Properties predicted by machine learning for possibly hypothetical materials:

ML-HSE06 predicts that the monoclinic BaBi6O4(SbO4)4 (0 1 0) surface (No. 14) (from the bulk band edges) has an ionization potential of 6.7 eV.
ML-r2SCAN predicts that the cubic Ge (1 1 0) surface (No. 217) (from the bulk band edges) has an ionization potential of 4.9 eV.